Values estimated by a neural network for known or invented materials.

Calculations on C12H12N4(110) in C2/c, no. 15 with ML-r²SCAN+rVV10 yield a surface energy of 0.12 J/m². Calculations on V3PtO9(001) in Cm, no. 8 with ML-DFT-r2SCAN yield a surface energy of 0.57 J/m². Calculations on Ga5Nb3La2(112) in Ibam, no. 72 with ML-DFT-r2SCAN yield a surface energy of 1.48 J/m². With ML-DFT-r2SCAN, we obtain for InMgAgPo3(100) in Cm, no. 8 a surface energy of 0.24 J/m².